an ML model of a dielectric-dependent hybrid + SOC predicts that the interface of SrGe0.25Sn0.75O3 with BiSc0.75Al0.25O3, strained to KNbO3 (001) (remark: this method failed a lab check) has an electron barrier from the first layer into the second of 0.82 eV. ML-r2SCAN gives a crystalline Ti3Pt/ZrO2 stack (remark: a learned potential made the glass; this method failed a lab check) an effective work function of 3.69 eV. ML-r2SCAN+rVV10 predicts that the (001) face of Cd4SSe2Te (P-4m2, tetragonal) (from the bulk band edges) has an ionization energy of 5.58 eV. ML-r2SCAN+rVV10 predicts that Ga2IrTa5 (I4/mcm, tetragonal) has a shear modulus of 106 GPa. ML-r2SCAN+rVV10 predicts that Mg(0001)/Al2O3(100) (β-gallia structure) (remark: this method failed a lab check) has a work of separation of 0.29 J/m². ML-r2SCAN+rVV10 gives Ba5Hf3LuO23W3 (Pna2_1, orthorhombic) a mean electron mass of 4.0 m_e. ML-DD-RSH-CAM predicts that sulfur replacing phosphorus in AlP3Si (Pnma, orthorhombic) (remark: further charges may be stable) has a transition level above valence band (+1/0) of 0.77 eV. ML-r2SCAN+rVV10 gives Pb(001)/SiO2(001) (α-cristobalite structure) (remark: this method failed a lab check) a work of separation of 0.98 J/m². ML-r2SCAN+rVV10 gives a-C16H59N10Na15 (2.296 g/cc) (remark: a learned potential made the glass) a Young's modulus of 116 GPa. ML-r2SCAN with hybrid band edges gives an InGaP2 channel with a Ta0.8Zr0.2S2.4 dielectric (remark: a learned potential made the glass; this method failed a lab check) an electron barrier of 0.82 eV. ML-r2SCAN with HSE06's shift gives a-Se69Te29Zr2 (remark: a learned potential made the glass; this method failed a lab check) an estimated Tauc gap of 0.90 eV. ML-r2SCAN+rVV10 predicts that amorphous Si72H28 at 2.218 g/cm³ (remark: a learned potential made the glass) has a Young's modulus of 92 GPa. ML-r2SCAN and PBEsol+U predicts that MnP2Se4 (C2/m, monoclinic) has a static permittivity of 17.7. ML-r2SCAN with HSE06 band edges predicts that ScNi2Ga on Ge(001) (remark: this method failed a lab check) has an electron barrier of 0.29 eV. ML-r2SCAN predicts that BeHgSe2 (R-3m, rhombohedral) (absolute temperature 300 K) has an isotopically pure lattice thermal conductivity of 4.2 W/(m K). ML-r2SCAN predicts that Cu9Gd2Mn3P7 (P-6, hexagonal) has an estimated band gap of 0.00 eV. ML-r2SCAN+rVV10 predicts that Pt3Sn(111)/VC(110) (rock salt type) (remark: this method failed a lab check) has a work of separation of 3.61 J/m². ML-r2SCAN+rVV10 predicts that a-Zr0.76Bi0.13Sc0.06La0.05OxNy (N/(N+O) = 0.38) (remark: a learned potential made the glass) has a density of 5.95 g/cm³. ML-r2SCANh predicts that Bi3NbO7 (P-1, triclinic) has an energy of formation of -1.83 eV/atom. ML-r2SCAN predicts that AgCrHfSe4 (Imma, orthorhombic) (absolute temperature 300 K) has an isotopically pure lattice thermal conductivity of 2.11 W/(m K). ML-r2SCAN+rVV10 gives amorphous Zn45Sn28Ge27 oxide (remark: a learned potential made the glass) a formation energy of -1.69 eV/atom. ML-r2SCAN predicts that LaNi2V (R-3m, rhombohedral) has a plasma frequency of 2.74 eV. ML-r2SCAN gives C16Hf31N16 (R3m, rhombohedral) a plasma frequency of 4.27 eV. ML-r2SCANh predicts that Ba2I5Cl (C2/c) (remark: without LO-TO splitting) has a top optical phonon of 166 cm-1. ML-r2SCAN+rVV10 gives amorphous Si79La13Zr8 oxynitride with 32% N (remark: a learned potential made the glass) a formation energy of -2.46 eV/atom. ML-r2SCAN gives LaNb2PdRh (I-4m2, tetragonal) a shear modulus of 33.4 GPa. ML-r2SCAN predicts that the (101) face of CuFr2I5Pd (P4/mmm, tetragonal) has an ionization energy of 4.78 eV. ML-r2SCAN+rVV10 gives La(111)/Hf-terminated SrHfO3(101) (orthorhombic perovskite type) (remark: this method failed a lab check) a work of separation of 1.65 J/m². ML-r2SCAN gives CrFe3In2Pt2U2 (C2/m, monoclinic) a plasma frequency of 2.32 eV. ML-r2SCAN predicts that the (100) face of Fe4MoSc (F-43m, cubic) has an adsorption energy of O by r2SCAN of -2.54 eV. ML-r2SCAN gives the Zr2Pd–SiGe(110) interface an interface energy of -0.37 J/m². ML-r2SCAN+U+rVV10 predicts that CuNiO8W2 (P-1, triclinic) has a bulk modulus of 145 GPa.